Surrogate-model predictions

Calculations on a Sr-for-Zr substitution adjacent to a P-for-Zr substitution (SrZr–PZr) in monoclinic ZrO2 with ML-estimated HSE06 hybrid DFT (remark: shallow levels aren't counted) yield an E(1−/3−) - E_VBM of 4.57 eV.
Calculations on a Mg-for-Zr substitution adjacent to a Mg-for-Hf substitution (MgZr–MgHf) in HfZrO4 [Pc, no. 7] (an ordered alloy) with ML-predicted HSE06 hybrid DFT yield an E_bind for Fermi level at the host's own trapped hole's level (positive = bound) of 0.97 eV.
With estimated HSE06 hybrid DFT, we obtain for a Ge-for-Al substitution adjacent to a Cl-for-O substitution (GeAl–ClO) in θ-Al2O3 an E_bind for EF at the CBM (positive = bound) of 0.81 eV.
With ML-HSE06 hybrid DFT, we obtain for Be on C's site next to interstitial H in 4H-SiC [P63mc] an E_bind for (Be(C)–H(i))′ formed from Be(C)′′ + H(i)• (positive = bound) of 2.71 eV.
Calculations on a Na-for-Si substitution adjacent to a N-for-O substitution (NaSi–NO) in quartz (SiO2) [P3_221, no. 154] with ML-estimated HSE06 hybrid DFT yield an E_bind for (N(O)–Na(Si))′′′′ formed from N(O)′ + Na(Si)′′′ (positive = bound) of -2.38 eV.
Calculations on interstitial Cr adjacent to a Lu-for-Hf substitution (Cr(i)–Lu(Hf)) in monoclinic HfO2 [P2_1/c, no. 14] with surrogate HSE06 hybrid DFT yield an E_bind for (Lu(Hf)–Cr(i))• formed from Lu(Hf)′ + Cr(i)•• (positive = bound) of 0.7 eV.
Calculations on an Y-for-Ce substitution adjacent to a Na-for-Ce substitution (YCe–NaCe) in ceria (CeO2) with ML-predicted HSE06 hybrid DFT (remark: shallow levels aren't counted) yield an E(0/1−) - E_VBM of 0.9 eV.
With estimated HSE06 hybrid DFT, we obtain for a C-for-O substitution adjacent to a C-for-La substitution (CO–CLa) in hexagonal La2O3 an E_bind for (C(La)–C(O))• formed from C(La)• + C(O)× (positive = bound) of 3 eV.
Calculations on Zr(i) diffusion in Si (charge state +1) with ML-r2SCAN meta-GGA yield a migration barrier of 2.41 eV.
With estimated HSE06 hybrid DFT, we obtain for a Zn-for-Ga substitution adjacent to a Re-for-Ga substitution (ZnGa–ReGa) in GaN (remark: shallow levels aren't counted) an E(0/1−) - E_VBM of 3 eV.
With ML-estimated HSE06 hybrid DFT, we obtain for a Sc-for-Zn substitution adjacent to a Ge-for-Zn substitution (ScZn–GeZn) in ZnO (remark: shallow levels aren't counted) an E(3+/2+) - E_VBM of 1.89 eV.
With surrogate HSE06 hybrid DFT, we obtain for a Sb-for-Ga substitution adjacent to a Be-for-Ga substitution (SbGa–BeGa) in GaAs an E_bind for neutral defects (positive = bound) of 1.91 eV.
Calculations on C(i) diffusion in MgO (charge state -2) with surrogate HSE06 hybrid DFT yield a migration barrier of 2.34 eV.
With ML-predicted HSE06 hybrid DFT, we obtain for Ga on C's site next to interstitial H in C [Fd-3m] (remark: shallow levels aren't counted) an E_CBM - E(0/1−) of 1.01 eV.
Calculations on a Hf-for-Al substitution adjacent to an As-for-N substitution (HfAl–AsN) in AlN with surrogate HSE06 hybrid DFT (remark: shallow levels aren't counted) yield an E(0/1−) - E_VBM of 5.12 eV.
Calculations on Se migration by the vacancy mechanism in GaP [F-43m] (zinc-blende, on P's site, paired with a vacancy of P, charge -2) with surrogate HSE06 hybrid DFT yield a migration barrier of 3.07 eV.